Surrogate-model predictions

With ML-r2SCAN, we obtain for the Bi_Si–V_Si complex, q = -1 in 4H-SiC a migration barrier of 4.46 eV.